Learned estimates of DFT results for real and hypothetical materials (not calculations)

ML-DFT-r2SCAN gives a dilute Zr impurity in Ag a solution enthalpy referenced to the pure solute element of 0.4 eV.
ML-DFT-r2SCAN predicts that RuN in P-6m2 has an αV/3 at 300 K of 6 10⁻⁶/K.
ML-r2SCAN+rVV10 predicts that LuTiTe6AsPSe6 in P-1 (remark: without LO-TO splitting) has a maximum zone-center phonon frequency (no LO-TO splitting) of 414 1/cm.
ML-r2SCAN+rVV10 predicts that rock salt-structured BaO (110) covered by Sb (0001) (remark: this method failed a lab check) has an interfacial cleavage energy of 0.8 J/m2.
ML-r2SCAN+rVV10 gives BL Cr2GeBr2 (SG #166) (remark: this method failed a lab check) a reversible work of separation per unit interface area of 0.27 J/m2.
ML-r2SCAN with HSE06 band edges predicts that Ge (100) covered by ZrPt3 (remark: this method failed a lab check) has a Schottky barrier to the conduction band of 0.6 eV.
an ML model of a learned potential predicts that amorphous Sb27As15Se20S38 has a ρ_mass of 4.2 g/cc.
ML-r2SCAN+rVV10 with HSE06 band edges gives Pm-3m KMgF3(100) on F-43m GaAs(111)B, fit 2 a VBM of KMgF3 relative to GaAs of -4.9 eV.
an ML model of a dielectric-dependent hybrid + SOC gives a β-Al0.5In0.25Ga1.25O3/β-(AlxGa1−x)2O3 (x = 0.75) heterostructure, coherently strained to (010)-oriented β-Al1.5In0.25Ga0.25O3 (remark: this method failed a lab check) a VBM of β-Al0.5In0.25Ga1.25O3 relative to β-Al1.5Ga0.5O3 of 0.3 eV.
ML-DFT-r2SCAN predicts that MnTa on amorphous ZrO2 (remark: a learned potential made the glass) has an unrelaxed W_sep of 3.5 J/m2.
ML-DFT-r2SCAN predicts that Fe5ZnB2 in I4/mcm has a formation energy of -0.1 eV/atom.
ML-DFT-HSE06 predicts that Be2Zn4W9Se16S8 in P-4m2 has an estimated band gap of 1.4 eV.
ML-r2SCAN+rVV10 with HSE06 band edges predicts that orthorhombic perovskite-structured LaInO3 (010) covered by Bi (0001) has a Schottky barrier to the conduction band of 1.6 eV.
ML-DFT-HSE06 gives Cs2Cd25H52 in P1 an estimated band gap of 2.5 eV.
ML-r2SCANh gives Ba8ZnSn7O16 in P1 an estimated band gap of 2.1 eV.
ML-DFT-r2SCAN predicts that FePt2 in Cmcm has a plasma frequency of 5.2 eV.
ML-r2SCAN+rVV10 gives tetragonal Ba2SnO4 (001) covered by ε-Ni3N (0001) (remark: this method failed a lab check) a work of separation (WoS) of 1.0 J/m2.
ML-r2SCAN+rVV10 gives BaSeS in I-4 an electron effective mass of 0.6 m_0.
ML-r2SCAN with hybrid band edges predicts that an amorphous Al0.7Mg0.3O0.98Sb0.25/Ge stack (remark: a learned potential made the glass; this method failed a lab check) has a CBM of Al0.7Mg0.3O0.98Sb0.25 relative to Ge of 2.0 eV.
ML-r2SCAN+rVV10 gives C14H10Mg2CaO4S4 in P-1 a rigidity modulus of 10 GPa.
ML-DFT-r2SCAN gives Sn2MoO4(112) in P4_2/m an E_surf of 0.4 J/m2.
ML-DFT-r2SCAN gives ZnGa3HfN5 in R3m an ε∞ (r2SCAN) of 6.5.
an ML model of a dielectric-dependent hybrid + SOC gives CaTiO3/BaTiO3 on SrHf0.25Ge0.75O3(001) (remark: this method failed a lab check) a VBM of CaTiO3 relative to BaTiO3 of -0.3 eV.
ML-r2SCAN+rVV10 gives amorphous Si55B26Zr19 oxide (remark: a learned potential made the glass) a mass density ρm of 2.7 g/cc.
ML-DFT-r2SCAN gives GdMgYO4 in C2/m a B0 of 139 GPa.
ML-r2SCAN+rVV10 predicts that a neutral O-site vacancy (VO) in C20H20MnN2O8 in P-1 (O-rich) has a defect formation energy of 3.3 eV.
ML-DFT-HSE06 gives amorphous Si97Al3 oxynitride with 6% N (remark: a learned potential made the glass) an estimated gap with tail states of 5.5 eV.
ML-r2SCAN+rVV10 with HSE06 band edges predicts that a rhombohedral BaTiF6 (10-10)/orthorhombic KO (111) junction has a VBM of BaTiF6 relative to KO of -5.4 eV.
ML-HSE06 + SOC gives an AlAs1−xSbx (x = 0.375)/AlxGa1−xP (x = 0.1875) heterostructure, coherently strained to (001)-oriented In0.75Al0.25As (remark: this method failed a lab check) a VBM of AlAs0.625Sb0.375 relative to Al0.1875Ga0.8125P of 0.0 eV.
ML-DFT-r2SCAN gives CaBi(BH4)H6 in P2_1/c an effective mass of holes of 1.1 m_0.
ML-HSE06 + SOC predicts that AlAs0.9375P0.0625/In0.5625Al0.4375P0.625Sb0.375 on InP(001) (remark: this method failed a lab check) has a VBM of AlAs0.9375P0.0625 relative to In0.5625Al0.4375P0.625Sb0.375 of -0.5 eV.
ML-DFT-r2SCAN gives Y2Au3Al5 in Ibam a B0 of 108 GPa.